Rough figures, taken from calculations and perturbed at random

α-quartz SiO2, Mg on Si's site next to P on Si's site | approximate HSE06 | (0/-1) level measured from the valence band maximum: 2.02 eV
monoclinic HfO2 [P21/c], C_O-C_O complex | approximate HSE06 (remark: a level of C_O–C_O may be missing) | ε(-2/-4) referenced to the valence band edge: 4.95 eV
bulk hexagonal BN, Be on B's site next to Mg on B's site | approximate HSE06 (remark: Be_B–Mg_B(-2) has rearranged away from the named sites) | binding energy (attraction positive) for Be_B(-1) + Mg_B(-1) → Be_B–Mg_B(-2): 0.17 eV
monoclinic ZrO2 [P21/c], Ca on Zr's site next to a vacancy of O | approximate HSE06 | binding energy (positive if they attract) (Ca_Zr(-2) + v_O(+2) → Ca_Zr–v_O(0)): 1.51 eV
silicon, Au on Si's site next to interstitial C | approximate HSE06 (remark: Au_Si–C_i(-1) can rearrange into a lower defect; Au_Si–C_i can rearrange into a lower defect) | energy of the -1/-2 transition above the valence band top: 0.93 eV
wurtzite AlN [P63mc], O_N-Ti_Al pair | approximate HSE06 | thermodynamic 0/-1 level above the valence band: 5.12 eV
CaF2 [Fm-3m], Si_Ca bound to a nearest-neighbour Ca vacancy with charge 0, fluorite-type | approximate r2SCAN | migration energy (in all three dimensions): 1.45 eV
alpha-Al2O3, C_Al-H_i pair | approximate HSE06 (remark: C_Al–H_i(+2) may not be converged) | +2/0 ionization level above the VBM: 3.35 eV
monoclinic Ga2O3, Fe on Ga's site next to Zr on Ga's site | approximate HSE06 | neutral-state association energy: 0.5 eV
InGaZnO4, Mn on interstitial sites carrying total charge +3, ordered crystalline, unpaired electrons: 4 | approximate HSE06 (remark: In r2SCAN a form with the displaced host atom further from the guest, or the host further rearranged, lies up to 0.1 eV below the lowest compact form) | migration barrier (along [0 1 0]): 0.7 eV
zinc-blende SiGe [F-43m], B_Ge-F_i pair, an ordered alloy | approximate HSE06 (remark: B_Ge–F_i(0) can rearrange into a lower defect; B_Ge–F_i can rearrange into a lower defect; F_i can rearrange into a lower defect) | binding energy, neutral complex from neutral partners: 1.14 eV
SiC [P63mc], Ga hopping via vacancies, 4H, on Si's site, paired with a vacancy of Si, charge -2, unpaired electrons: 3 | approximate r2SCAN (remark: The lowest form has the vacancy as far from the guest as the definition allows, so they may repel, and be kept together only by the definition; At the lowest form or the saddle a carrier is only weakly bound, and spreads over much of the supercell; If the spin changes on the way, to 1 unpaired electrons, the barrier in r2SCAN could be as low as 3.64 eV; If the spin changes on the way, to 1 unpaired electrons, the barrier in HSE06 could be as low as 3.52 eV) | long-range migration barrier (within the (0 0 1) plane): 3.97 eV
hexagonal La2O3 [P-3m1], V_O-V_O complex | approximate HSE06 | binding energy (positive if they attract) (v_O(+1) + v_O(+1) → v_O–v_O(+2)): -0.38 eV
cubic In2O3, nearest-neighbor pair of Zr substituting for In and a Si_In substitution | approximate HSE06 | reaction energy gain for Si_In(+1) + Zr_In(+1) → Si_In–Zr_In(+2): -0.13 eV
SnO [P4/nmm], antimony migration by the interstitial mechanism, tetragonal, charge -1 | approximate r2SCAN | long-range migration barrier (within the (0 0 1) plane): 0.71 eV
Hf0.5Zr0.5O2 in hafnia's polar orthorhombic form, with Hf and Zr in alternate (001) planes, La atom occupying a Hf site next to W in place of one Hf atom | approximate HSE06 (remark: some electrons of La_Hf–W_Hf(-5) may be the host's own; La_Hf–W_Hf(-5) may not be converged; some electrons of W_Hf(-4) may be the host's own) | stabilization energy of the pair in La_Hf(-1) + W_Hf(-4) → La_Hf–W_Hf(-5): 0.01 eV
2H-WS2 [P63/mmc], complex of a vacancy on the S sublattice and a single N atom replacing S at nearest-neighbour separation | approximate HSE06 | energy released by the reaction N_S(0) + v_S(0) + h⁺ → N_S–v_S(+1): 0.76 eV
2H-WSe2, O on Se's site next to Re on W's site | approximate HSE06 (remark: the donor level of Re_W is probably too deep) | binding energy in the neutral charge state: -0.08 eV
AlAs, Cl_i carrying total charge +1, zinc-blende | approximate r2SCAN | hopping barrier for long-range diffusion (in all three dimensions): 1.48 eV
β-Si3N4 [P63/m], B_Si-C_Si complex | approximate HSE06 | ε(-1/-2) referenced to the valence band edge: 3.99 eV
wurtzite GaN [P63mc], F_N-Fe_Ga pair | approximate HSE06 | binding energy of the neutral pair: 1.06 eV
InGaAs2 [P-4m2], Pd migration by the interstitial mechanism, ordered zinc-blende, charge 0 | approximate r2SCAN | hopping barrier for long-range diffusion (within the (0 0 1) plane): 0.56 eV
SnO2, vacancy-assisted Ti on Sn sites (with V_Sn) with charge -4, rutile | approximate r2SCAN | migration barrier (along [0 0 1]): 2.94 eV
zinc-blende InP [F-43m], S substituting for P immediately neighbouring a vacancy on the In sublattice | approximate HSE06 (remark: S_P–v_In can rearrange into a lower defect; v_In(0) can rearrange into a lower defect; the host may rearrange around v_In(0); v_In can rearrange into a lower defect) | binding energy (positive if they attract) (between neutral defects): 1.45 eV
fluorite CeO2, scandium on the cerium site paired with a vacancy on the oxygen site | approximate HSE06 | +2/+1 transition level relative to the CBM (downward): 2.67 eV
wurtzite ZnO, Sn on the Zn site beside substitutional Ga on the Zn sublattice | approximate HSE06 | neutral binding energy: 0.15 eV